{"formula": "Cu2EuLa3O8", "sg": "P4mm", "xc": "ML-r2SCAN", "hole effective mass mh* in the (001) plane [m0]": 0.62}
{"formula": "Ca4Si2O7F2", "sg": "P2_1/c", "case": "lithium substitutional on calcium (Li_Ca), in the growth that favours it most", "xc": "ML-r²SCAN with HSE06 band edges", "remark": "further charges may be stable", "defect formation energy of the +1 charge state for EF at the valence band edge [eV]": 1.73}
{"formula": "ZnAl3Nb5", "sg": "P-3m1", "xc": "ML-r2SCAN", "reflectivity at 650 nm [%]": 55.5}
{"formula": "Pd9AgMg2", "sg": "P4/mmm", "xc": "ML-r2SCAN", "atomization energy per atom [eV/atom]": 3.90}
{"formula": "Cs3Pu2Cl9", "sg": "P63/m", "xc": "ML-r²SCAN+U+rVV10 shifted to the HSE06 gap", "no(589 nm)": 1.71}
{"formula": "CuMg2F6", "sg": "Cmce", "xc": "ML-r2SCAN", "slope of Eg versus pressure [meV/GPa]": -6}
{"formula": "Cd2GeI6", "sg": "R-3m", "xc": "ML-r²SCAN+rVV10", "hole effective mass mh* in the (001) plane [m0]": 1.25}
{"formula": "CuFeBa2N", "sg": "P4/mmm", "xc": "ML-r²SCAN+rVV10", "σ_abs/V for a small spherical nanoparticle in water at λ = 700–1350 nm [μm²/μm³]": 8.9}